Throughout this document, values are a machine-learned model's estimates of what the named functional would produce, not calculations or measurements. Some random noise has been added.

This section concerns aluminum at an interstitial site at the Si(100) face beneath a layer of LaZn<sub>4</sub> (remark: an idealized interface), whose best-site segregation energy (interface minus semiconductor interior) in ML-predicted r2SCAN meta-GGA is -2.3 eV.
With ML-predicted r2SCAN meta-GGA, the best-site segregation energy for the ZrAs (relaxed from COD 9008970)/Si(111) heterointerface hosting a single vanadium interstitial (remark: an idealized interface) is -1.08 eV.
For substitutional tin placed at the EuSi<sub>2</sub>-on-Si(110) interface (remark: an idealized interface), the ML-predicted r2SCAN meta-GGA segregation energy (minimum dopant energy over interface sites minus its energy within the semiconductor) is -1.20 eV.
Using ML-predicted r2SCAN meta-GGA, we find that the dopant segregation energy (positive if the dopant prefers the semiconductor interior to every interface site) for a substitutional gallium atom at the interface between Hf<sub>5</sub>Si<sub>3</sub> (Mn5Si3 type) and Si(111) (remark: an idealized interface) is -1.0 eV.
For a single tin atom replacing Si at the interface of Si(110) with an overlayer of Ti<sub>2</sub>Cu<sub>3</sub> (remark: an idealized interface), the interface segregation energy (referenced to the dopant inside the semiconductor, negative if the best interface site attracts it) at the ML-predicted r2SCAN meta-GGA level of theory is -0.60 eV.
What does ML-predicted r2SCAN meta-GGA give for the bulk-to-interface transfer energy (dopant energy at the best interface site minus that in the semiconductor) of the VSi<sub>2</sub>/Ge(110) interface with a single molybdenum interstitial (remark: an idealized interface)? -3.5 eV.
The ML-predicted r2SCAN meta-GGA functional places the dopant segregation energy (best interface site relative to the semiconductor interior, negative if the interface is preferred) for a single cobalt interstitial where ErS (relaxed from COD 1527342) meets Si(111) (remark: an idealized interface) at -0.92 eV.
Within ML-predicted r2SCAN meta-GGA, the segregation energy (final minus initial energy as the dopant leaves the semiconductor interior for the best interface site) for interstitial lithium at the interface between Pt<sub>2</sub>Ge and Ge(100) (remark: an idealized interface) comes to about -0.82 eV.
